| crystal | space group | case | method | remark | result |
|---|---|---|---|---|---|
| orthorhombic IrSi(011)/trigonal SiO₂(011̄1) contact | - | - | ML-r²SCAN+rVV10 with HSE06 band edges | this method failed a lab check | electron barrier 3.75 eV |
| amorphous Si62Y27Ca11 oxynitride with 47% N | - | - | ML-r²SCAN+rVV10 | a learned potential made the glass | density 3.58 g/cm³ |
| ScHf₂Pd₃ | Imma | V_Pd migration, path: the easiest | ML-r²SCAN on a learned potential's paths | - | migration barrier 1.00 eV |
| V₄Cr₃Ga₂SbC₃ | R3 | - | ML-r2SCAN meta-GGA | - | plasma frequency 1.75 eV |
| BaFeO₂(0 0 1) surface | P4̄2₁m | from the bulk band edges | ML-HSE06 hybrid DFT | - | ionization potential 2.15 eV |
| trigonal SrMg₂As₂(101̄1) on a rhombohedral BaSnF₆(112̄0) substrate | - | - | ML-r²SCAN+rVV10 with HSE06 band edges | - | valence offset (film less substrate) 6.90 eV |
| face-centered cubic Ag(100)/palmierite-type Sr₃V₂O₈(0001) contact, lattice match 2 | - | - | ML-r²SCAN+rVV10 with HSE06 band edges | this method failed a lab check | electron barrier 2.24 eV |
| ScAlTeO₆ | P2/m | - | ML-r²SCAN+rVV10 | - | mean electron mass 0.90 electron masses |